crystal; theory; remark; Young's modulus of elasticity [GPa]
amorphous 68Nb2O5–18La2O3–14Y2O3 (mol%); ML-r2SCAN+rVV10; a learned potential made the glass; 79
amorphous Ta85Bi15 oxide; ML-r2SCAN+rVV10; a learned potential made the glass; 85
amorphous 32TiO2–31SrO–27MgO–10HfO2 (mol%); ML-r2SCAN+rVV10; a learned potential made the glass; 91
a-Sb6Te72S22; ML-r2SCAN+rVV10; a learned potential made the glass; 19
amorphous Ni46Se22Te32; ML-r2SCAN+rVV10; a learned potential made the glass; 35
amorphous Co81Nb11Pb8 oxide; ML-r2SCAN+rVV10; a learned potential made the glass; 89
amorphous Co48B31Nb21 alloy; ML-DFT (r2SCAN); "a learned potential made the glass; the modulus is about 15% above a fully relaxed glass's"; 215
a-Si35As21Se44; ML-r2SCAN+rVV10; a learned potential made the glass; 22
amorphous 76.4Y2O3–18.2PbO–5.5Ta2O5 (mol%); ML-r2SCAN+rVV10; a learned potential made the glass; 101
amorphous 71SiO2–21.3B2O3–7.7Lu2O3 (mol%); ML-r2SCAN+rVV10; a learned potential made the glass; 54
amorphous 68.1Nb2O5–16.8MgO–15.1HfO2 (mol%); ML-r2SCAN+rVV10; a learned potential made the glass; 76
amorphous Ir74Ga16Zn10 oxide; ML-r2SCAN+rVV10; a learned potential made the glass; 88